compound & functional & remark & tensile modulus [GPa] \\
\hline
amorphous Al30.5Si5.5Mg3.6O60.4 & ML-r2SCAN+rVV10 & a learned potential made the glass & 140 \\
CoWB glass (atomic ratio Co:W:B = 55:21:24) & ML-r2SCAN meta-GGA & a learned potential made the glass; the modulus is about 15% above a fully relaxed glass's & 218 \\
amorphous InGeSe (atomic ratio In:Ge:Se = 13:28:59) & ML-r2SCAN+rVV10 & a learned potential made the glass & 26 \\
amorphous CrSiNH (atomic ratio Cr:Si:N:H = 38:17:18:27, mass density 2.352 g cm⁻³) & ML-r2SCAN+rVV10 & a learned potential made the glass & 153 \\
amorphous Si14.4Te10.6W6.2O68.8 & ML-r2SCAN+rVV10 & a learned potential made the glass & 50 \\
amorphous Sb75Zn25 oxide & ML-r2SCAN+rVV10 & a learned potential made the glass & 88 \\
WZrB glass (atomic ratio W:Zr:B = 80:7:13) & ML-r2SCAN meta-GGA & a learned potential made the glass; the modulus is about 15% above a fully relaxed glass's & 223 \\
amorphous GeSbSe (atomic ratio Ge:Sb:Se = 2:21:77) & ML-r2SCAN+rVV10 & a learned potential made the glass & 17 \\
amorphous Al25.1Zr6.8B6.8Si3.8O34.5N23 & ML-r2SCAN+rVV10 & a learned potential made the glass & 157 \\
amorphous Mg16.9Si13.4Ba13O56.7 & ML-r2SCAN+rVV10 & a learned potential made the glass & 67 \\
amorphous Hf25.9Ge6.7Ba2.5O59.8N5.2 & ML-r2SCAN+rVV10 & a learned potential made the glass & 122 \\
CoFeBiB glass (atomic ratio Co:Fe:Bi:B = 30:25:19:26) & ML-r2SCAN meta-GGA & a learned potential made the glass; the modulus is about 15% above a fully relaxed glass's & 93 \\
amorphous Si31.7Ca2.4O65.9 & ML-r2SCAN+rVV10 & a learned potential made the glass & 68 \\
amorphous Al43Si43Ti14 oxynitride with 17% N & ML-r2SCAN+rVV10 & a learned potential made the glass & 126 \\
amorphous Zn14.6Sn11.7Pb10.4Ge5O58.3 & ML-r2SCAN+rVV10 & a learned potential made the glass & 67 \\
amorphous FeSiB (atomic ratio Fe:Si:B = 60:25:15) & ML-r2SCAN meta-GGA & a learned potential made the glass; the modulus is about 15% above a fully relaxed glass's & 180 \\
WTiZrB glass (atomic ratio W:Ti:Zr:B = 34:31:18:17) & ML-r2SCAN meta-GGA & a learned potential made the glass; the modulus is about 15% above a fully relaxed glass's & 138 \\
amorphous Ga31.6Nb6O62.4 & ML-r2SCAN+rVV10 & a learned potential made the glass & 102 \\
amorphous Hf89Al11 oxynitride with 50% N & ML-r2SCAN+rVV10 & a learned potential made the glass & 168 \\
amorphous BC (atomic ratio B:C = 9:91, mass density 2.985 g cm⁻³) & ML-r2SCAN+rVV10 & a learned potential made the glass & 637 \\
amorphous HfTe (atomic ratio Hf:Te = 18:82) & ML-r2SCAN+rVV10 & a learned potential made the glass & 24 \\
amorphous SbBSe (atomic ratio Sb:B:Se = 32:52:16) & ML-r2SCAN+rVV10 & a learned potential made the glass & 69 \\
FeNiB glass (atomic ratio Fe:Ni:B = 56:24:20) & ML-r2SCAN meta-GGA & a learned potential made the glass; the modulus is about 15% above a fully relaxed glass's & 161 \\
amorphous Al51Hf41Lu8 oxide & ML-r2SCAN+rVV10 & a learned potential made the glass & 149 \\
amorphous Sn30.3Ba4.5O65.2 & ML-r2SCAN+rVV10 & a learned potential made the glass & 105 \\
amorphous Zn33.6Bi13.1O53.3 & ML-r2SCAN+rVV10 & a learned potential made the glass & 63 \\
amorphous Si26Al8.1Zr2.6O51.3N12 & ML-r2SCAN+rVV10 & a learned potential made the glass & 108 \\
amorphous Al36.5B5O50.9N7.6 & ML-r2SCAN+rVV10 & a learned potential made the glass & 161 \\
amorphous GeSiTeSe (atomic ratio Ge:Si:Te:Se = 4:6:34:56) & ML-r2SCAN+rVV10 & a learned potential made the glass & 15 \\
NiCuB glass (atomic ratio Ni:Cu:B = 84:8:8) & ML-r2SCAN meta-GGA & a learned potential made the glass; the modulus is about 15% above a fully relaxed glass's & 122 \\
amorphous Si17.9B14.6Mg4.9O62.6 & ML-r2SCAN+rVV10 & a learned potential made the glass & 52 \\
amorphous SiSe (atomic ratio Si:Se = 59:41) & ML-r2SCAN+rVV10 & a learned potential made the glass & 41 \\